Estimates from a network trained on simulations for known or invented materials (not first-principles results):

According to ML-r2SCAN with hybrid band edges, a-Nb0.8Ca0.2O2.2 on 4H-SiC (remark: a learned potential made the glass; this method failed a lab check) has an electron injection barrier of -0.21 eV. At the ML-r2SCAN with hybrid band edges level, amorphous Ge0.9Mg0.1O1.9 on Ge (remark: a learned potential made the glass; this method failed a lab check) shows an electron injection barrier of 1.30 eV. According to ML-r2SCAN with hybrid band edges, a-Ti0.9Nd0.1O1.95 on Ge (remark: a learned potential made the glass; this method failed a lab check; 4f levels left out) has an electron injection barrier of 1.23 eV. According to ML-r2SCAN with hybrid band edges, amorphous Y0.8Zr0.2O1.37N0.15 on GaN (remark: a learned potential made the glass; this method failed a lab check) has an electron injection barrier of 1.35 eV. According to ML-r2SCAN with hybrid band edges, amorphous B0.9In0.1O1.5 on InAs (remark: a learned potential made the glass; this method failed a lab check) has an electron injection barrier of 4.33 eV. At the ML-r2SCAN with hybrid band edges level, a-Ba2Ga2O5 on GaN (remark: a learned potential made the glass; this method failed a lab check) shows an electron injection barrier of 1.18 eV. At the ML-r2SCAN with hybrid band edges level, a-P2Zn2O9 on Si (remark: a learned potential made the glass; this method failed a lab check) shows an electron injection barrier of 1.99 eV. At the ML-r2SCAN with hybrid band edges level, a-SiZrS4 on 4H-SiC (remark: a learned potential made the glass; this method failed a lab check) shows an electron injection barrier of 0.68 eV. According to ML-r2SCAN with hybrid band edges, a-Sb0.6Mg0.4O1.9 on 4H-SiC (remark: a learned potential made the glass; this method failed a lab check) has an electron injection barrier of -1.02 eV. According to ML-r2SCAN with hybrid band edges, a-Pr2O3 on 1L MoTe2 (remark: a learned potential made the glass; this method failed a lab check; 4f levels left out) has an electron injection barrier of 2.92 eV. According to ML-r2SCAN with hybrid band edges, a-Ti0.7Er0.3O1.59N0.18 on Si (remark: a learned potential made the glass; this method failed a lab check; 4f levels left out) has an electron injection barrier of 0.27 eV. According to ML-r2SCAN with hybrid band edges, a-Zr0.6Sn0.4O2 on 4H-SiC (remark: a learned potential made the glass; this method failed a lab check) has an electron injection barrier of -0.54 eV.